Estimated by a model fitted to DFT

ML-estimated DFT-HSE06 run on h-BN, Nb–F defect pair (Nb_B–F_N) finished: binding energy E_b for F_N⁰ + Nb_B⁰ → (F_N–Nb_B)⁰ (positive = bound) = 3.06 eV
ML-estimated DFT-HSE06 run on sapphire (Al2O3), Li–C defect pair (Li_Al–C_Al) finished: binding energy E_b for C_Al⁰ + Li_Al²⁻ → (C_Al–Li_Al)²⁻ (positive = bound) = 0.59 eV
surrogate DFT-HSE06 run on Te1 Zn1, vanadium at an interstitial site paired with a Te-site vacancy (remark: shallow levels aren't counted) finished: trap level E_t − E_v (+/0) = 1.69 eV
surrogate DFT-HSE06 run on monoclinic ZrO2 [P21/c], N on O's site next to Se on O's site (remark: shallow levels aren't counted) finished: trap level E_t − E_v (6+/5+) = 0.82 eV
surrogate DFT-HSE06 run on Al1 N1, Fe–Ag defect pair (Fe_Al–Ag_Al) (remark: shallow levels aren't counted) finished: trap level E_t − E_v (0/-) = 1.19 eV
surrogate DFT-HSE06 run on monoclinic HfO2, Cr–W defect pair (Cr_i–W_Hf) (remark: shallow levels aren't counted) finished: trap level E_t − E_v (2+/+) = 3.18 eV
ML-DFT-HSE06 run on C [Fd-3m, #227], Be–Be defect pair (Be_i–Be_C) finished: binding energy E_b for Fermi energy at the valence band edge (positive = bound) = 2.97 eV
ML-estimated DFT-HSE06 run on Hf1 O4 Zr1 [Pc, #7], Mg–B defect pair (Mg_Zr–B_Hf), an ordered alloy (remark: shallow levels aren't counted) finished: trap level E_t − E_v (0/-) = 1.34 eV
ML-predicted DFT-HSE06 run on Ga1 In1 O4 Zn1 [P2/m, #10], Se–Ba defect pair (Se_O–Ba_In), an ordered alloy finished: binding energy E_b for neutral defects (positive = bound) = 0.77 eV
surrogate DFT-HSE06 run on monoclinic Ga2O3, vanadium at an interstitial site paired with O-site C (remark: shallow levels aren't counted) finished: trap level E_t − E_v (3+/2+) = 2.02 eV
surrogate DFT-r2SCAN run on Cd1 Te1, Hf–vacancy pair moving on the Cd sublattice, q=-1 finished: migration barrier = 1.34 eV
ML-predicted DFT-HSE06 run on rutile GeO2, K–Sc defect pair (K_i–Sc_Ge) finished: binding energy E_b for Sc_Ge⁰ + K_i⁺ → (Sc_Ge–K_i)⁺ (positive = bound) = 0.37 eV